# Output of a DFT surrogate (not first-principles results)

ML-HSE06+SOC gives the junction between ZnTe and Zn0.875Mg0.125Te on a (001) Zn0.125Cd0.875Se substrate (remark: this method failed a lab check) a VBO (ZnTe − Zn0.875Mg0.125Te) of 0.1 eV.
ML-r2SCAN+rVV10 with HSE06 band edges gives cubic AlP(110) covered by rhombohedral SrZrN2(10-14) a VBO (SrZrN2 − AlP) of 0.1 eV.
ML-HSE06+SOC gives the junction between Mg0.0625Hg0.125Zn0.8125O and Mg0.125Cd0.125Zn0.75O on a (10−10) Cd0.25Zn0.75O substrate (remark: this method failed a lab check) a CBO (Mg0.125Cd0.125Zn0.75O − Mg0.0625Hg0.125Zn0.8125O) of 0.2 eV.
ML-r2SCAN predicts that Ba6Rh2Pt intermetallic (#12) has a ΔHf of -0.4 eV per atom.
ML-r2SCAN+rVV10 gives Ce(001)/PtSi(210) (remark: this method failed a lab check) a work of separation (WoS) of 3.2 J m⁻².
ML-r2SCAN gives BeH3La5O7 (#36) a modulus of rigidity of 57 GPa.
ML-r2SCAN predicts that titanium ruthenium manganese antimonide (Ti7Ru6Mn3Sb4) (#160) has an estimated energy band gap of 0.0 eV.
ML-r2SCAN predicts that a ScIn3 contact to InGaP2(110) has an interface energy of 0.3 J m⁻².
ML-r2SCAN gives Gd2Fe2Ni5Rh intermetallic (#63) a modulus of rigidity of 59 GPa.
ML-r2SCAN gives Mg2S4Te (#43) a me* of 0.4 m₀.
ML-r2SCAN predicts that AuBa2Ge2SiSr2 (#11) has an ωp of 1.6 eV.
ML-r2SCAN+rVV10 predicts that the (010) surface plane of CsIr5Ga8 intermetallic (#65) has a γ_surf of 0.2 J m⁻².
ML-r2SCAN predicts that a ZrCu5 contact to Si(111), with interfacial Al has an interface energy of 0.3 J m⁻².
ML-r2SCAN predicts that thallium copper magnesium fluoride (Tl2CuMgF6) (#139) has a hole effective mass of 5 m₀.
ML-r2SCAN with hybrid band edges predicts that the Sr0.5Hf0.5O0.91N0.39/GaN interface (remark: a learned potential made the glass; this method failed a lab check) has a conduction-edge offset (Sr0.5Hf0.5O0.91N0.39 minus GaN) of 1.3 eV.
ML-r2SCAN+rVV10 with HSE06 band edges predicts that single-layer SnSe2 on a ZrSiTe electrode (remark: this method failed a lab check) has a Schottky barrier Φn of 0.2 eV.
an ML model of a learned potential gives amorphous As26Sb11Se63 a mass density (ρ) of 4.5 g/cm3.
ML-r2SCAN predicts that a-Al39Mg1.2O59.8 (remark: a learned potential made the glass) has an estimated band gap including tail states of 4.1 eV.
ML-RPBE gives the (100) surface plane of Ni2In3Mg intermetallic (#227) an O adsorption energy (RPBE) of -0.1 eV.
ML-r2SCAN gives a neutral O vacancy in O6PbTaTlZr (#160) (O-rich) a formation energy E_f of 5.3 eV.
ML-RPBE predicts that the (13-1) surface plane of Mn3Ir5 intermetallic (#6) has a C adsorption energy (RPBE) of 1.4 eV.
ML-r2SCAN gives LiRu2Si (Fm-3m) a modulus of rigidity of 103 GPa.
ML-r2SCAN+rVV10 predicts that the MgO4Se(170) surface (#63) has a γ_surf of 0.7 J m⁻².
ML-r2SCAN predicts that uranium tantalum nitride (UTaN2) (#62) has an estimated energy band gap of 0.0 eV.